crystal & method & remark & dielectric constant κ (static) \\
\hline
Al0.32Y0.3Hf0.23Ge0.15O1.69 glass & ML-r²SCAN & a learned potential made the glass & 14.0 \\
amorphous Zr87Mg8B5 oxynitride with 40% N & ML-r²SCAN & a learned potential made the glass & 26.9 \\
Zr0.88Al0.12Ox glass & ML-r²SCAN & a learned potential made the glass & 22.3 \\
silicon-carbon-nitrogen glass (49 at.% Si, 40 at.% C and 11 at.% N, mass density 2.467 g cm⁻³) & ML-r²SCAN & a learned potential made the glass & 11.3 \\
Se0.63Ge0.26As0.11 glass & ML-r²SCAN & a learned potential made the glass & 9.0 \\
Ta0.63Hf0.28Zr0.09O2.31 glass & ML-r²SCAN & a learned potential made the glass & 18.8 \\
Al0.5Nb0.42W0.08O2.04 glass & ML-r²SCAN & a learned potential made the glass & 13.0 \\
amorphous Ni92Al8 oxynitride with 50% N & ML-r²SCAN & a learned potential made the glass & 14.9 \\
amorphous Fe75Ti16Nb9 oxide & ML-r²SCAN & a learned potential made the glass & 19.3 \\
Zn0.57Ge0.25W0.18O1.61 glass & ML-r²SCAN & a learned potential made the glass & 11.4 \\
Ge0.74Se0.23Te0.03 glass & ML-r²SCAN & a learned potential made the glass & 23.1 \\
amorphous Te80Ti12Ta8 oxide & ML-r²SCAN & a learned potential made the glass & 24.1 \\
amorphous Al64Ta25La11 oxide & ML-r²SCAN & a learned potential made the glass & 13.0 \\
Te0.75Pb0.14Ti0.11O1.86 glass & ML-r²SCAN & a learned potential made the glass & 24.1 \\
amorphous Ga44Al36Pb20 oxide & ML-r²SCAN & a learned potential made the glass & 11.9 \\
Ta0.85Hf0.15Ox glass & ML-r²SCAN & a learned potential made the glass & 18.7 \\
silicon magnesium oxynitride glass (Si0.54Mg0.46O0.77N0.513) & ML-r²SCAN & a learned potential made the glass & 8.7 \\
Hf0.74Y0.26O1.87 glass & ML-r²SCAN & a learned potential made the glass & 19.3 \\
amorphous Sn62Hf29Zn9 oxide & ML-r²SCAN & a learned potential made the glass & 15.7 \\
amorphous Mg69Co26Ca5 oxynitride with 49% N & ML-r²SCAN & a learned potential made the glass & 12.9 \\
Sn0.39In0.29Al0.19Zn0.13O1.63 glass & ML-r²SCAN & a learned potential made the glass & 14.1 \\
Si0.63P0.21B0.1Al0.06O2.02 glass & ML-r²SCAN & a learned potential made the glass & 4.00 \\
Hf0.97Al0.03Ox glass & ML-r²SCAN & a learned potential made the glass & 19.0 \\
gallium-carbon glass (60 at.% Ga and 40 at.% C, mass density 2.555 g cm⁻³) & ML-r²SCAN & a learned potential made the glass & 17.2 \\
aluminum barium silicon oxynitride glass (Al0.61Ba0.27Si0.12O0.804N0.414) & ML-r²SCAN & a learned potential made the glass & 11.1 \\
Se0.58S0.26As0.11Ge0.05 glass & ML-r²SCAN & a learned potential made the glass & 7.5 \\
Zr0.79Bi0.21Ox glass & ML-r²SCAN & a learned potential made the glass & 25.3 \\
Te0.43Nb0.26Pb0.21B0.1O1.87 glass & ML-r²SCAN & a learned potential made the glass & 22.4 \\
silicon yttrium oxynitride glass (Si0.79Y0.21O0.722N0.782) & ML-r²SCAN & a learned potential made the glass & 9.6 \\
B0.65C0.35 glass (mass density 2.637 g cm⁻³) & ML-r²SCAN & a learned potential made the glass & 16.0 \\
Y0.37N0.36C0.27 glass (mass density 2.938 g cm⁻³) & ML-r²SCAN & a learned potential made the glass & 17.1 \\
Si3N glass (mass density 2.821 g cm⁻³) & ML-r²SCAN & a learned potential made the glass & 16.7 \\